Surrogate-model predictions

rock-salt MgO, Sb_Mg–V_Mg pair [+1] / ML-r2SCAN / migration barrier: 3.46 eV
rutile GeO2, Mn_i defect next to the Be_i defect / surrogate HSE06 (remark: shallow levels aren't counted) / transition level above valence band (+5/+4): 0.77 eV
aluminum nitride, vanadium interstitial next to interstitial nitrogen / ML-predicted hybrid DFT (HSE06) / binding energy of the complex ((N_{i}–vanadium_{i})^+2 formed from N_{i}^0 + vanadium_{i}^+2, positive = bound): 2.5 eV
YOF in R-3m, gold migration by the interstitial mechanism, rhombohedral, charge +1 / ML-estimated r2SCAN / kinetic barrier to long-range diffusion: 1.38 eV